A fitted model's guesses for known or invented materials (not simulated directly).

| Compound | Functional | Interfacial energy [J m-2] |
|---|---|---|
| In/GaAs(001) | ML-DFT (r2SCAN) | 0.3 |
| Ti5Ge3/CdZnTe2(001) | ML-DFT (r2SCAN) | 0.6 |
| Be/F-terminated diamond(110) | ML-DFT (r2SCAN) | -3.3 |
| WNi4/Si(111) | ML-DFT (r2SCAN) | -0.8 |
| Mn5Ge3/SiGe(001) | ML-DFT (r2SCAN) | 2.5 |
| ZrGe2/AlGaN2(10-10) | ML-DFT (r2SCAN) | 0.9 |
| CuSe2/ZnSe(110) | ML-DFT (r2SCAN) | 0.6 |
| Fe3Pt on InGaP2(001) | ML-DFT (r2SCAN) | 1.3 |